ML estimates for real and hypothetical materials

With ML-r2SCAN+rVV10, we obtain for GeS2 [I-42d] (at 300 K) a frequency at which the normalised accumulated lattice thermal conductivity reaches 90% of 124 1/cm.